Estimates, from a fitted model

# ML-estimated band gap [eV]
Ta2CuS5.1Se0.9 | 0.78
PbZr0.13Ti0.87O3 | 3.73
tetragonal Li2AlInTe4 (I4/mcm, #140) | 1.95
Cu1.9Bi0.1O | 2.23
K0.05Rb0.95BiSe2 | 0.95
Rb2MnH9 | 3.54
KSrAsO4 | 5.35
cubic Sm0.8Ce0.2N (Fm-3m, #225) | 1.04
Mg0.2Ga0.4Sb0.8Te0.6 | 0.73
GaTlTm2S5 | 2.41
SrV2Sb2O11 | 2.28
CdTa1.8Nb0.2O6 | 3.89
YSeBr | 3.09
Zr2AgPdF10.95Cl0.05 | 2.79
La0.7Bi1.3S3 | 1.11
BaNdCuS3 | 2.23